# Predictions of a model fitted to DFT

[ML-r2SCAN+U] Na2MgPtO4 (Pc, no. 7), neutral O-site vacancy, μ_O at the O-rich limit: defect formation energy = 2.83 eV